Surrogate-model predictions

Pm-3m TiTc(111) on Pnma GeS(100) by ML-predicted r2SCAN+rVV10 (remark: this method failed a lab check: work of separation) => work of separation 3.56 J/m²
cubic ThRh₃ (111) on trigonal SnSe₂ (0001) by ML-predicted r2SCAN+rVV10 (remark: this method failed a lab check: work of separation) => work of separation 2.36 J/m²
W (111) (Im3̄m) on trigonal ThCu₂P₂ (101̄1) by ML-predicted r2SCAN+rVV10 (remark: this method failed a lab check: work of separation) => work of separation 2.9 J/m²
orthorhombic ZrGe (110) on tetragonal Pt₂Si (112) by ML-predicted r2SCAN+rVV10 => work of separation 3.05 J/m²
orthorhombic InGaN₂ (010) [wurtzite (10-10)] on orthorhombic Ca₂GeO₄ (100) by ML-predicted r2SCAN+rVV10 => work of separation 1.86 J/m²
Pm-3m ScPd3(110) on Cc Cu2SiSe3(010) by ML-predicted r2SCAN+rVV10 (remark: this method failed a lab check: work of separation) => work of separation 2.27 J/m²
rhombohedral Mo₃Te₄ (011̄2) on rhombohedral GeTe (112̄0) by ML-predicted r2SCAN+rVV10 (remark: this method failed a lab check: work of separation) => work of separation 0.51 J/m²
hexagonal MoN (112̄0) on cubic PaIr₃ (111) by ML-predicted r2SCAN+rVV10 => work of separation 4.25 J/m²
cubic Ti₃AlC (110) on cubic CsBr (100) by ML-predicted r2SCAN+rVV10 (remark: this method failed a lab check: work of separation) => work of separation 0.68 J/m²
CuZn (110) in contact with Ta₂O₅ (110) by ML-predicted r2SCAN+rVV10 (remark: this method failed a lab check: a work of adhesion's change between two substrates) => work of separation 0.93 J/m²
Imm2 Cu2GeTe3(121) on C2/c SrGa4O7(100) by ML-predicted r2SCAN+rVV10 (remark: this method failed a lab check: work of separation) => work of separation 1.02 J/m²
cubic Al (110) on cubic CeO₂ (110) by ML-predicted r2SCAN+rVV10 (remark: this method failed a lab check: work of separation) => work of separation 2.49 J/m²
cubic TaIr₃ (100) on hexagonal LaZn₅ (0001) by ML-predicted r2SCAN+rVV10 => work of separation 4.63 J/m²
hexagonal Zr (101̄1) on cubic NiSi₂ (111) by ML-predicted r2SCAN+rVV10 => work of separation 3.76 J/m²
cubic ScPtSb (100) on orthorhombic BeO₂H₂ (001) by ML-predicted r2SCAN+rVV10 => work of separation 0.9 J/m²
V(110) on TiC(110) (rock salt structure) by ML-predicted r2SCAN+rVV10 (remark: this method has passed no lab check, and failed one on pairs that react) => work of separation 5.69 J/m²